Surrogate-model predictions for real and hypothetical materials (not simulated directly)

ML-r2SCAN+rVV10 with HSE06 band edges run on Zr3O(0001) [R-3c]/6H SiC(10-10) (remark: this method failed a lab check) finished: barrier height ΦBp = 1.59 eV
ML-r2SCAN+rVV10 with HSE06 band edges run on Pm-3m TbMg(111) on P42/m La2Pd2O5(110) (remark: this method failed a lab check; 4f levels left out) finished: barrier height ΦBp = 2.30 eV
ML-r2SCAN+rVV10 with HSE06 band edges run on Er(0001) [P63/mmc]/Sb2Te3(0001) [R-3m] (remark: this method failed a lab check; 4f levels left out) finished: barrier height ΦBp = 0.29 eV
ML-r2SCAN+rVV10 with HSE06 band edges run on Pnma NiSi(001) on Fd-3m Ge(100) (remark: this method failed a lab check) finished: barrier height ΦBp = -0.01 eV
ML-r2SCAN+rVV10 with HSE06 band edges run on HfB2(11-20) [P6/mmm]/PdS2(001) [Pbca] (remark: this method failed a lab check) finished: barrier height ΦBp = 0.39 eV
ML-r2SCAN+rVV10 with HSE06 band edges run on Ni3Sn4(001) [C2/m]/MgGeP2(110) [I-42d] (remark: this method failed a lab check) finished: barrier height ΦBp = 1.06 eV
ML-r2SCAN+rVV10 with HSE06 band edges run on Y2C(0001) [R-3m]/6H SiC(0001)B (remark: this method failed a lab check) finished: barrier height ΦBp = 1.80 eV
ML-r2SCAN+rVV10 with HSE06 band edges run on ZrTe(11-20) [P-6m2]/NaBr(100) [Fm-3m] (remark: this method failed a lab check) finished: barrier height ΦBp = 4.57 eV